Estimates for ideal, clean interfaces

Formula; Theory; Remark; Work of separation [J/m²]
cubic Pd (110) on a tetragonal BaS3 (100) substrate; ML-estimated r2SCAN+rVV10; this method failed a lab check: work of separation; 2.1
Cmcm Hf3AlN(001) on Im-3m Na(110); ML-estimated r2SCAN+rVV10; -; 1.12
hexagonal Hf (10-11) on a hexagonal Sm (0001) substrate; ML-estimated r2SCAN+rVV10; -; 2.7
tetragonal Zr2Si (101) on an orthorhombic SrSn (111) substrate; ML-estimated r2SCAN+rVV10; -; 1.63
orthorhombic TiGe2 (010) on a cubic Au (111) substrate; ML-estimated r2SCAN+rVV10; -; 2.38
Zr (0001) deposited on LaScO3 (100); ML-estimated r2SCAN+rVV10; this method failed a lab check: a work of adhesion's change between two substrates; 2.16
hexagonal ThIr5 (11-21) on a tetragonal WSi2 (110) substrate; ML-estimated r2SCAN+rVV10; -; 4.5
I4/mmm La2BiO2(101) on Fd-3m ZrW2(100); ML-estimated r2SCAN+rVV10; -; 2.71
hexagonal AlB2 (10-11) on an orthorhombic Pd3S (111) substrate; ML-estimated r2SCAN+rVV10; -; 3.03
tetragonal Nb5Te4 (100) on a cubic Mo (100) substrate; ML-estimated r2SCAN+rVV10; -; 2.11
cubic Ir3Ge7 (110) on a cubic PbF2 (110) substrate; ML-estimated r2SCAN+rVV10; this method failed a lab check: work of separation; 1.06
P6/mmm YGa2(10-11) on P4/mmm MnPt(110); ML-estimated r2SCAN+rVV10; -; 3.18
cubic Cu (100) on a tetragonal Ba3SiO5 (112) substrate; ML-estimated r2SCAN+rVV10; this method failed a lab check: work of separation; 0.53
P-6m2 NbN(10-11) on I-42d AgGaS2(101); ML-estimated r2SCAN+rVV10; this method failed a lab check: work of separation; 2.38
Cmc21 K2Se3(010) on Fm-3m Ar(100); ML-estimated r2SCAN+rVV10; -; 0.1
Ga (010) deposited on TiSi (110); ML-estimated r2SCAN+rVV10; this method has passed no lab check, and failed one on pairs that react; 2.08
P-421c Pd4S(100) on Pm-3m Pd3Sn(110); ML-estimated r2SCAN+rVV10; -; 2.99
P-6m2 LiPd(10-10) on P3121 GeO2(10-11); ML-estimated r2SCAN+rVV10; this method failed a lab check: work of separation; 2.54
P-43m Cu3NbS4(110) on Pnma YScO3(100); ML-estimated r2SCAN+rVV10; -; 1.12
I-4 ZnIn2Te4(100) on Pm-3m CsBr(100); ML-estimated r2SCAN+rVV10; -; 0.2
Ru (0001) deposited on Li3PO4 (110); ML-estimated r2SCAN+rVV10; this method failed a lab check: a work of adhesion's change between two substrates; 0.8
Re (0001) deposited on LaPO4 (001); ML-estimated r2SCAN+rVV10; this method failed a lab check: a work of adhesion's change between two substrates; 1.01
Fm-3m Pd(110) on I4/mmm SnF4(001); ML-estimated r2SCAN+rVV10; this method failed a lab check: work of separation; 0.53
monoclinic ZrS3 (001) on a trigonal BaSb2O6 (10-11) substrate; ML-estimated r2SCAN+rVV10; -; 0.29
P6/mmm MgB2(10-10) on R-3 CrGeTe3(0001); ML-estimated r2SCAN+rVV10; this method failed a lab check: work of separation; 1.27
Ni (111) deposited on Ni2B (112); ML-estimated r2SCAN+rVV10; this method has passed no lab check, and failed one on pairs that react; 4.22
F-43m AlAs(110) on Pna21 BiInO3(100); ML-estimated r2SCAN+rVV10; -; 1.87
Pm-3m RuAl(110) on P63/mmc MoSe2(0001); ML-estimated r2SCAN+rVV10; this method failed a lab check: work of separation; 1.2
Sb (0001) deposited on C54-structured TiSi2 (010); ML-estimated r2SCAN+rVV10; this method has passed no lab check, and failed one on pairs that react; 0.96
orthorhombic NiSi (111) on an orthorhombic Cu2SnTe3 (121) substrate; ML-estimated r2SCAN+rVV10; -; 1.68
orthorhombic Sr3Sn2O7 (100) on a cubic Mg2GeO4 (110) substrate; ML-estimated r2SCAN+rVV10; -; 1.16
orthorhombic SrHfO3 (010) on an orthorhombic Pb2OClF (010) substrate; ML-estimated r2SCAN+rVV10; -; 0.56